Source of all values: a machine-learned model estimating the named method's output, not calculations or measurements. Some random noise has been added.

Checked the ML-predicted HSE06 neutral-pair binding energy (positive when the pair is more stable than its separate neutral parts) for BN (P63/mmc) containing an interstitial S atom and substitutional O on the N site as nearest neighbours and got 4.6 eV.
Turning to silicon containing O at an interstitial site and a single Zn atom replacing Si as nearest neighbours, the ML-predicted HSE06 neutral binding energy (referenced to the two isolated neutral defects, positive if pairing is favoured) amounts to 0.6 eV.
In this work, the dopant segregation energy (positive if the dopant prefers the semiconductor interior to every interface site) for substitutional As placed at the Pt (fcc)-on-SiGe(001) interface (remark: an idealized interface) at the ML-predicted r2SCAN level is about -1.1 eV.
Based on ML-predicted r2SCAN, the bulk-to-interface segregation energy for C on a host lattice site in the interfacial region of In/Si(111) (remark: an idealized interface) is estimated at -0.2 eV.
If ML-predicted HSE06 is used for the nearest-neighbour configuration of the F interstitial and Pd substituting for Hf in monoclinic HfO2, the resulting defect binding energy (pair and separate parts all uncharged, positive means bound) is about 1.31 eV.
The best-site segregation energy (interface minus semiconductor interior) for a substitutional In atom sitting between the Lu5Si3 (relaxed from COD 7222809) film and the Si(001) surface (remark: an idealized interface), according to ML-predicted r2SCAN, is -1.3 eV.
According to ML-predicted r2SCAN, the interface segregation energy (lowest-energy interface site minus semiconductor bulk site) for a substitutional P atom at the Zr3Si2 (U3Si2 type)/Ge(111) interface (remark: an idealized interface) equals -1.9 eV.
Result for the NiAl(110)/rock salt-type ZrC(001) interface after the addition of 8.3e14 N atoms per square centimetre (remark: this method has passed no lab check, and failed one on pairs that react), ML-predicted r2SCAN+rVV10 level, relaxed separation energy per unit area: 2.04 J/m2.
Density functional theory with ML-predicted r2SCAN puts the interfacial work of separation (both surfaces relaxed, impurity retained by the one that binds it more strongly) for Ti-ended PbTiO3(100) (tetragonal perovskite structure) coated with Ru(0001), with 10.7 Mg atoms per square nanometre at the boundary (remark: not checked against measurements) at 1.53 J/m².
Density functional theory with ML-predicted HSE06 puts the total vacancy-dopant binding energy for the vacancy-centred SSb2V cluster in germanium (remark: all defects neutral) at 5.4 eV.
The short answer is that the ML-predicted r2SCAN relaxed separation work (lower of the values for leaving the impurity on the film or on the substrate) for the Pd(111)-on-OsO2(110) (rutile structure) interface carrying 11.6 atoms/nm² of Cl (remark: not checked against measurements) is 1.2 J/m².
Our ML-predicted r2SCAN estimate of the best-site segregation energy (interface minus semiconductor interior) for B on the Si sublattice at an interface site in the ErAu/SiGe(110) stack (remark: an idealized interface) is -0.4 eV.
Result for the 1NN complex of the V_Zn defect with Sb occupying one Zn site in InGaZnO4 (P2/m), ML-predicted HSE06 level, pair binding energy (neutral charge states, negative if unbound): 4.8 eV.
Using ML-predicted HSE06, we find that the binding energy (cost of moving the two defects far apart, all species neutral) for a defect pair in AlN with the Cd_Al substitutional defect next to a single Si atom replacing N is 1.49 eV.
In the case of a single Pt interstitial at the interface between YSn3 (relaxed from COD 4343790) and SiGe(001) (remark: an idealized interface), the segregation energy (final minus initial energy as the dopant leaves the semiconductor interior for the best interface site) from ML-predicted r2SCAN is about -2.96 eV.
The ML-predicted r2SCAN+rVV10 data give the relaxed work of adhesion for In(101) bonded to Al-ended 211 MAX-type Ti2AlN(0001) with Mg at an areal density of 8.7 nm^-2 in between (remark: this method has passed no lab check, and failed one on pairs that react) as 1.3 J/m2.
Our ML-predicted HSE06 estimate of the binding energy for one Cd atom in place of a host Ge atom adjacent to an extra O atom between lattice sites in SiGe (remark: all defects neutral) is 0.70 eV.
Turning to one Ta atom in an interstitial position and Br occupying one Sb site in adjacent positions in the zinc-blende GaSb lattice, the ML-predicted HSE06 pair binding strength (energy by which the neutral pair lies below its separate neutral constituents) amounts to 0.65 eV.
